## Ga₂NiY [Cmmm]
ML-r²SCAN results
free-carrier plasma frequency: 4.85 eV

## Al₃Pt₂Ba [C2/m]
ML-r²SCAN results
free-carrier plasma frequency: 3.54 eV

## Cu₂Ca₂Si [C2/m]
ML-r²SCAN results
free-carrier plasma frequency: 2.83 eV

## Ba6MgPtAu2 [R3]
ML-r²SCAN results
free-carrier plasma frequency: 1.61 eV

## Sr13Ga18Si17Ag6Rh24 [R-3m]
ML-r²SCAN results
free-carrier plasma frequency: 2.70 eV

## Ag₃Zn₂La₃ [P6̄2m]
ML-r²SCAN results
free-carrier plasma frequency: 3.12 eV

## NbTeAs₂ [P4/mmm]
ML-r²SCAN results
free-carrier plasma frequency: 6.28 eV

## PdMg₂P [Amm2]
ML-r²SCAN results
free-carrier plasma frequency: 4.49 eV